Estimated by a model fitted to DFT

surrogate HSE06 gives the Ba-F pair (Ba_Sn–F_i) in rutile stannic oxide (P42/mnm) a binding energy (positive if they attract) (Ba_Sn(+1) + F_i(0) → Ba_Sn–F_i(+1)) of 1.29 eV. ML-predicted HSE06 predicts that the Hf-W pair (Hf_Zn–W_Zn) in InGaZnO4 (IGZO) (P2/m) (compositionally ordered alloy) has a binding energy (positive if they attract) (Fermi level at the valence band's top) of -1.86 eV. estimated HSE06 predicts that the Te-Cr pair (Te_Si–Cr_i) in Si (silicon) has a binding energy (positive if they attract) (Te_Si(0) + Cr_i(+1) → Te_Si–Cr_i(+1)) of 0.71 eV. estimated HSE06 predicts that the Nb-Si pair (Nb_W–Si_W) in tungstenite (tungsten disulphide) (P63/mmc) has a binding energy (positive if they attract) (Fermi level at the valence band's top) of -0.04 eV. ML-predicted HSE06 predicts that the Cl-N pair (Cl_C–N_i) in 4H-silicon carbide (P63mc) has a binding energy (positive if they attract) (Cl_C(+1) + N_i(-1) → Cl_C–N_i(0)) of 1.77 eV. estimated HSE06 predicts that the La-vacancy pair (La_Hf–V_Hf) in ferroelectric orthorhombic hafnium dioxide has a binding energy (positive if they attract) (La_Hf(-1) + v_Hf(-1) → La_Hf–v_Hf(-2)) of 0.54 eV. estimated HSE06 gives the C-Li pair (C_O–Li_i) in low quartz (silicon dioxide) a binding energy (positive if they attract) (C_O(-1) + Li_i(+1) → C_O–Li_i(0)) of 1.79 eV. surrogate HSE06 predicts that the Cr-Ni pair (Cr_i–Ni_i) in h-boron nitride (P63/mmc) has a binding energy (positive if they attract) (between neutral defects) of 1.98 eV. ML-estimated HSE06 predicts that the C-N pair (C_i–N_i) in C (carbon) (Fd-3m) has a binding energy (positive if they attract) (C_i(0) + N_i(-1) → C_i–N_i(-1)) of 4.53 eV. ML-estimated HSE06 gives Ga on O's site next to Se on O's site in wurtzite BeO (P63mc) a binding energy (positive if they attract) (Ga_O(+3) + Se_O(+1) → Ga_O–Se_O(+4)) of 0.19 eV. ML-estimated HSE06 predicts that interstitial Cl next to interstitial O in wurtzite AlN (P63mc) has a binding energy (positive if they attract) (Fermi level at mid-gap) of 1.64 eV. surrogate HSE06 predicts that the Te-Co pair (Te_Ge–Co_i) in Ge (germanium) has a binding energy (positive if they attract) (Te_Ge(+2) + Co_i(+1) → Te_Ge–Co_i(+3)) of -0.67 eV. estimated HSE06 predicts that the Fe-Sn pair (Fe_Mg–Sn_Mg) in MgO (magnesia) has a binding energy (positive if they attract) (Fe_Mg(-1) + Sn_Mg(-1) → Fe_Mg–Sn_Mg(-2)) of 0.52 eV. ML-HSE06 gives the F-Ga pair (F_N–Ga_i) in GaN (gallium(III) nitride) a binding energy (positive if they attract) (F_N(+2) + Ga_i(+1) → F_N–Ga_i(+3)) of 0.29 eV. ML-predicted HSE06 predicts that F on O's site next to S on O's site in HfZrO4 (Pc) (an ordered alloy) has a binding energy (positive if they attract) (F_O(+1) + S_O(+6) → F_O–S_O(+7)) of -0.68 eV. estimated HSE06 predicts that the Re-Ta pair (Re_Al–Ta_Al) in sapphire (aluminium oxide) has a binding energy (positive if they attract) (Re_Al(-1) + Ta_Al(-1) → Re_Al–Ta_Al(-2)) of 1.77 eV. ML-estimated HSE06 gives a vacancy of O next to interstitial Mn in rutile TiO2 (P42/mnm) a binding energy (positive if they attract) (v_O(+2) + Mn_i(+1) → v_O–Mn_i(+3)) of 0.46 eV. estimated HSE06 gives the Cu-Mn pair (Cu_i–Mn_i) in hexagonal germanium oxide a binding energy (positive if they attract) (Cu_i(+1) + Mn_i(+1) → Cu_i–Mn_i(+2)) of -0.25 eV. ML-predicted HSE06 predicts that the C-Se pair (C_O–Se_O) in cubic yttrium(III) oxide has a binding energy (positive if they attract) (C_O(-2) + Se_O(0) → C_O–Se_O(-2)) of 0.44 eV. estimated HSE06 predicts that the Cl-H pair (Cl_Te–H_i) in ZnTe (zinc telluride) has a binding energy (positive if they attract) (Cl_Te(+1) + H_i(-1) → Cl_Te–H_i(0)) of 1.1 eV. ML-HSE06 gives Ga on P's site next to Zr on In's site in zinc-blende InP (F-43m) a binding energy (positive if they attract) (Ga_P(-1) + Zr_In(+1) → Ga_P–Zr_In(0)) of 0.59 eV. surrogate HSE06 gives Ag on Sr's site next to Mg on Ti's site in tetragonal SrTiO3 (I4/mcm) a binding energy (positive if they attract) (Ag_Sr(-1) + Mg_Ti(-2) → Ag_Sr–Mg_Ti(-3)) of -0.05 eV. surrogate HSE06 predicts that the C-Mn pair (C_N–Mn_i) in sinoite (disilicon dinitride oxide) has a binding energy (positive if they attract) (C_N(0) + Mn_i(+1) → C_N–Mn_i(+1)) of 1.99 eV. ML-predicted HSE06 gives the Ga-Cu pair (Ga_In–Cu_i) in bixbyite indium sesquioxide (Ia-3) a binding energy (positive if they attract) (Fermi level at the host's own trapped hole's level) of 0.45 eV. ML-HSE06 gives interstitial C next to interstitial Ni in 2H-MoS2 (P63/mmc) a binding energy (positive if they attract) (between neutral defects) of 0.85 eV. ML-HSE06 predicts that the Ga-C pair (Ga_Si–C_i) in zinc-blende SiGe (compositionally ordered alloy) has a binding energy (positive if they attract) (between neutral defects) of 0.77 eV. estimated HSE06 predicts that C on Si's site next to Ta on Si's site in β-Si3N4 (P63/m) has a binding energy (positive if they attract) (Fermi level at the valence band's top) of 0.27 eV. ML-HSE06 predicts that Nb on Zr's site next to Nb on Zr's site in monoclinic ZrO2 (P21/c) has a binding energy (positive if they attract) (Nb_Zr(-1) + Nb_Zr(0) → Nb_Zr–Nb_Zr(-1)) of 0.15 eV. estimated HSE06 predicts that P on Ga's site next to S on O's site in β-Ga2O3 (C2/m) has a binding energy (positive if they attract) (P_Ga(+2) + S_O(0) → P_Ga–S_O(+2)) of -0.07 eV. surrogate HSE06 gives the Al-Ti pair (Al_Ga–Ti_Ga) in GaSb (gallium antimonide) a binding energy (positive if they attract) (Fermi level at mid-gap) of -0.01 eV. ML-HSE06 gives the N-Te pair (N_Se–Te_Se) in ZnSe (zinc(II) selenide) a binding energy (positive if they attract) (N_Se(-1) + Te_Se(+2) → N_Se–Te_Se(+1)) of 1.16 eV. surrogate HSE06 gives the La-Ni pair (La_Hf–Ni_i) in zircon-type hafnium orthosilicate a binding energy (positive if they attract) (between neutral defects) of 3.69 eV.